KLaTe2 (space group R-3m), Sr incorporated on the K sublattice / ML-r2SCAN+rVV10 with HSE06 band edges (remark: further charges may be stable) / transition level above valence band (+1/0): 2.16 eV
gamma-orthorhombic B, interstitial H atom / ML-HSE06 (remark: further charges may be stable) / transition level above valence band (+1/0): 2.17 eV
Ga3ScP4 (space group I-42m), antisite P on the Sc sublattice / ML-DD-RSH-CAM (remark: further charges may be stable) / transition level above valence band (+1/0): 1.27 eV
SrAg2O4 (space group I41/a), O vacancy / ML-r2SCAN with HSE06 band edges (remark: further charges may be stable) / transition level above valence band (+1/0): 1.21 eV
Rb2Pa2S5 (space group Cmce), Gd on Rb's site / ML-r2SCAN with HSE06 band edges (remark: further charges may be stable; 4f levels left out) / transition level above valence band (+1/0): 0.83 eV
MgBeSn2P4 (space group I-4), Nb on Sn's site / ML-HSE06 (remark: further charges may be stable) / transition level above valence band (+1/0): 0.61 eV
ZnGa3ON3 (space group P1), Ir on Zn's site / ML-r2SCAN with HSE06 band edges (remark: further charges may be stable) / transition level above valence band (+1/0): 1.70 eV
LiNbO3-type MgSnO3, Al incorporated on the Mg sublattice / ML-r2SCAN with HSE06 band edges (remark: further charges may be stable) / transition level above valence band (+1/0): 4.07 eV
MgAs2 (space group P21/c), O incorporated on the As sublattice / ML-r2SCAN+rVV10 with HSE06 band edges (remark: further charges may be stable) / transition level above valence band (+1/0): 0.23 eV
BaWO4-II, Cl incorporated on the O sublattice / ML-r2SCAN with HSE06 band edges (remark: further charges may be stable) / transition level above valence band (+1/0): 3.77 eV
SrSnO3 (space group I4/mcm), F on O's site / ML-HSE06 (remark: further charges may be stable) / transition level above valence band (+1/0): 3.51 eV
Bi2O3 (space group P21/c), interstitial Li atom / ML-HSE06 (remark: further charges may be stable) / transition level above valence band (+1/0): 3.08 eV
ZnCN2 (space group I-42d), Cr incorporated on the Zn sublattice / ML-r2SCAN with HSE06 band edges (remark: further charges may be stable) / transition level above valence band (+1/0): 2.05 eV
PbSiO3 (space group R-3m), O self-interstitial / ML-HSE06 (remark: further charges may be stable) / transition level above valence band (+1/0): 0.51 eV
SrMg2N2 (space group P-3m1), Lu incorporated on the Mg sublattice / ML-HSE06 (remark: further charges may be stable) / transition level above valence band (+1/0): 2.92 eV
GaAl2N3 (space group Cm), Ti incorporated on the Al sublattice / ML-DD-RSH-CAM (remark: further charges may be stable) / transition level above valence band (+1/0): 3.50 eV
Li2Mg3Bi6O20 (space group C222), O self-interstitial / ML-r2SCAN with HSE06 band edges (remark: further charges may be stable) / transition level above valence band (+1/0): 1.42 eV
TlGaO2 (space group R-3m), Ge incorporated on the Tl sublattice / ML-DD-RSH-CAM (remark: further charges may be stable) / transition level above valence band (+1/0): 1.41 eV
RuP4 (space group P-1), Se incorporated on the P sublattice / ML-r2SCAN with HSE06 band edges (remark: further charges may be stable) / transition level above valence band (+1/0): 1.79 eV
TlTaS3 (space group Pnma), interstitial H / ML-DD-RSH-CAM (remark: further charges may be stable) / transition level above valence band (+1/0): 1.13 eV
GaHSe (space group P42/mmc), antisite Ga on the Se sublattice / ML-DD-RSH-CAM (remark: further charges may be stable) / transition level above valence band (+1/0): 1.46 eV
Ca3SnO (space group Pm-3m), N incorporated on the O sublattice / ML-r2SCAN with HSE06 band edges (remark: further charges may be stable) / transition level above valence band (+1/0): 0.01 eV
Ru2Ge3 (space group Pbcn), interstitial H / ML-HSE06 (remark: further charges may be stable) / transition level above valence band (+1/0): 0.86 eV
Ag2MgZr2F14 (space group C2/m), antisite F on the Mg sublattice / ML-r2SCAN with HSE06 band edges (remark: further charges may be stable) / transition level above valence band (+1/0): 1.01 eV